Estimated by a model fitted to DFT

Compound & Case & Functional & Binding energy of the +2 complex [eV] \\
\hline
4H-SiC & Te on the Si sublattice adjacent to S at a site normally held by Si & estimated HSE06 & 0.77 \\